crystal	space group	case	functional	remark	transition level above valence band (0/-1) [eV]
Mg<sub>2</sub>InSbN<sub>4</sub>	Pmn2<sub>1</sub>, #31	Pt substituting for Mg (Pt<sub>Mg</sub>)	ML-r2SCAN with HSE06 band edges	further charges may be stable	2.1
ordered Cs<sub>0.3</sub>K<sub>0.2</sub>Rb<sub>0.5</sub>ScO<sub>2</sub>	P1, #1	N substituting for O (N<sub>O</sub>)	ML-DFT-HSE06	further charges may be stable	2.0
Ge(TeO3)2	P21/c	N on O's site	ML-DFT-HSE06	further charges may be stable	2.2
ZrO2	P21/c	Nb on Zr's site	ML-PBE0	further charges may be stable	4.7
YP5	P21/m	C on P's site	ML-r2SCAN with HSE06 band edges	further charges may be stable	0.2
K2WO4	C2/m	Li on O's site	ML-DFT-HSE06	further charges may be stable	5.5
Ca3Ge2As4	P21/c	Si on As's site	ML-DFT-HSE06	further charges may be stable	0.3
TiNb<sub>3</sub>O<sub>6</sub>	R-3, #148	N substituting for O (N<sub>O</sub>)	ML-r2SCAN with HSE06 band edges	further charges may be stable	0.3
Ag3NbS4	P-43m	Mo on Nb's site	ML-DD-RSH-CAM	further charges may be stable	2.4
Hf<sub>3</sub>SiO<sub>8</sub>	P-43m, #215	Hf-site vacancy (V<sub>Hf</sub>)	ML-DD-RSH-CAM	further charges may be stable	2.3
Sc<sub>2</sub>(CN<sub>2</sub>)<sub>3</sub>	R-3c, #167	Mg substituting for Sc (Mg<sub>Sc</sub>)	ML-r2SCAN with HSE06 band edges	further charges may be stable	1.0
Y3PS3	R3c	S on Y's site	ML-DFT-HSE06	further charges may be stable	0.7
P<sub>4</sub>ON<sub>6</sub>	Pnnm, #58	Cl substituting for O (Cl<sub>O</sub>)	ML-DFT-HSE06	further charges may be stable	2.9
ordered In<sub>0.25</sub>Ga<sub>0.75</sub>P	P-43m, #215	C substituting for P (C<sub>P</sub>)	ML-DFT-HSE06	further charges may be stable	0.0
InCrSe2	Cm	Mg on Se's site	ML-r2SCAN with HSE06 band edges	further charges may be stable	0.5
HfGe<sub>2</sub>O<sub>6</sub>	C2/c, #15	Sc substituting for Hf (Sc<sub>Hf</sub>)	ML-r2SCAN with HSE06 band edges	further charges may be stable	1.5
Ga<sub>2</sub>SiSe	I-42d, #122	Mg substituting for Ga (Mg<sub>Ga</sub>)	ML-DFT-HSE06	further charges may be stable	0.5
ordered Ga<sub>0.2</sub>Al<sub>0.8</sub>Sb	Imm2, #44	Ge substituting for Sb (Ge<sub>Sb</sub>)	ML-r2SCAN+rVV10 with HSE06 band edges	further charges may be stable	0.0
ordered W<sub>0.5</sub>Mo<sub>0.5</sub>Se<sub>1.5</sub>S<sub>0.5</sub>	P3m1, #156	F substituting for S (F<sub>S</sub>)	ML-DFT-HSE06	further charges may be stable	1.3
ordered CuIn<sub>0.5</sub>Al<sub>0.5</sub>S<sub>2</sub>	I-4, #82	Mg substituting for Al (Mg<sub>Al</sub>)	ML-r2SCAN with HSE06 band edges	further charges may be stable	0.2
ordered Sr<sub>0.8</sub>Ca<sub>0.2</sub>O	I4/m, #87	Al substituting for Sr (Al<sub>Sr</sub>)	ML-r2SCAN with HSE06 band edges	further charges may be stable	4.6
SrLaSbTe	R3m, #160	Li substituting for Sr (Li<sub>Sr</sub>)	ML-r2SCAN+rVV10 with HSE06 band edges	further charges may be stable	0.0
GeSi	F-43m	Al on Ge's site	ML-DFT-HSE06	further charges may be stable	0.0
RhSbP	P2<sub>1</sub>/c, #14	S substituting for P (S<sub>P</sub>)	ML-r2SCAN with HSE06 band edges	further charges may be stable	0.6
RhSbAs	P2<sub>1</sub>/c, #14	Si substituting for As (Si<sub>As</sub>)	ML-DFT-HSE06	further charges may be stable	0.0
Ca<sub>2</sub>ThMoO<sub>4</sub>(PO<sub>4</sub>)<sub>2</sub>	I4<sub>1</sub>/amd, #141	Zr substituting for Mo (Zr<sub>Mo</sub>)	ML-r2SCAN with HSE06 band edges	further charges may be stable	1.9
RbSbSe<sub>4</sub>	P2<sub>1</sub>2<sub>1</sub>2<sub>1</sub>, #19	P substituting for Se (P<sub>Se</sub>)	ML-DFT-HSE06	further charges may be stable	1.0
HgGa<sub>4</sub>As<sub>4</sub>Se	R3m, #160	Se-site vacancy (V<sub>Se</sub>)	ML-DFT-HSE06	further charges may be stable	0.8
Al2 Li2 S1 Se3	C2, monoclinic	N_S	ML-DFT-HSE06	further charges may be stable	0.9
Zn<sub>3</sub>GaAlSe<sub>6</sub>	R3, #146	N substituting for Se (N<sub>Se</sub>)	ML-DD-RSH-CAM	further charges may be stable	0.6
Sr<sub>5</sub>Ga<sub>6</sub>O<sub>14</sub>	P2<sub>1</sub>/c, #14	Li substituting for Sr (Li<sub>Sr</sub>)	ML-DFT-HSE06	further charges may be stable	0.9